# Learned estimates of DFT results

ML-r²SCAN gives Hf3ZrNb2Ge2 (Pm, no. 6) a V/N of 19 Å³/atom. ML-r²SCAN predicts that HAu3Hf (P4/nmm) has an imaginary part of the dielectric constant at a wavelength of 633 nm of 14.